# Values estimated by a neural network (not simulated directly)

Q: What does ML-r2SCAN give for Pd3SrZn (Cmcm)?
A: The resistivity times mean free path along best axis is 18.1 ×10⁻¹⁶ Ω m².

Q: What does ML-r2SCAN give for La2Ag3AuIn4 (P-4m2)?
A: The interband ε2 (3 eV) is 9.5.

Q: What does ML-r2SCAN give for C3La4 (I-43d)?
A: The largest longitudinal g is 71 mV m/N.

Q: What does ML-r2SCAN give for Ca3MoO6 (P21/c) (at 300 K)?
A: The lattice thermal diffusivity is 0.89 mm²/s.

Q: What does ML-r2SCAN give for CrS5Se (P-1)?
A: The vibrational free energy (50 K) is 43.3 meV/atom.

Task: estimate the ML-r²SCAN+rVV10 result for AgSTe (R3m).
Answer: interband ε2 (0.5 eV) 11.5

Q: What does ML-r2SCAN give for Hf2FeCuSi2 (P-4m2)?
A: The spin polarisation of current is 18 %.

Task: estimate the ML-r²SCAN+rVV10 shifted to the HSE06 gap result for Br2Cl3Pa (Imm2).
Answer: birefringence at 589 nm 0.205

Task: estimate the ML-r2SCAN result for BaLaPt2 (R-3m).
Answer: states at Fermi level with spin-orbit coupling 0.504 per eV per atom

Q: What does ML-r2SCAN give for SrFePdSb2 (R3)?
A: The absorption of a small sphere in water (700 to 1350 nm) is 6.51 μm²/μm³.

Task: estimate the ML-r²SCAN+rVV10 result for Na7RhSe4Si (P63/mmc).
Answer: Young's modulus 42.3 GPa

Q: What does ML-r2SCAN give for AlN3Tl2 (Cmc21) (at 300 K)?
A: The heat capacity weighted anharmonic linewidth percent of frequency is 1.00.